Machine-learning estimates, not calculations

ML-predicted r2SCAN+rVV10 predicts that a rhombohedral PdCoO<sub>2</sub> (01-15)/orthorhombic Ag<sub>2</sub>BaSnS<sub>4</sub> (001) stack (remark: this method failed a lab check: work of separation) has a separation work of 1.34 J m⁻².

ML-predicted r2SCAN+rVV10 gives an orthorhombic Y<sub>3</sub>Ge<sub>4</sub> (001)/orthorhombic Rb<sub>2</sub>PtS<sub>2</sub> (011) stack (remark: this method failed a lab check: work of separation) a separation work of 0.59 J m⁻².

ML-predicted r2SCAN+rVV10 predicts that a cubic PrN (100)/cubic Si (100) stack has a separation work of 2.67 J m⁻².

ML-predicted r2SCAN+rVV10 predicts that a monoclinic Hf<sub>2</sub>Te (100)/orthorhombic Pd<sub>3</sub>Te<sub>2</sub> (021) stack has a separation work of 1.98 J m⁻².

ML-predicted r2SCAN+rVV10 gives a tetragonal TiGa<sub>3</sub> (112)/hexagonal Ti<sub>2</sub>InN (0001) stack a separation work of 3.89 J m⁻².

ML-predicted r2SCAN+rVV10 predicts that a La (001)/WB (110) (α-MoB structure) stack (remark: this method has passed no lab check, and failed one on pairs that react) has an ideal work of separation (W<sub>sep</sub>) of 2.91 J m⁻².

ML-predicted r2SCAN+rVV10 predicts that an orthorhombic LaRh (001)/cubic RuS<sub>2</sub> (100) stack (remark: this method failed a lab check: work of separation) has a separation work of 2.07 J m⁻².

ML-predicted r2SCAN+rVV10 gives R-3m PdCoO2(0001) on F-43m TiCoSb(100) (remark: this method failed a lab check: work of separation) a separation work of 3.76 J m⁻².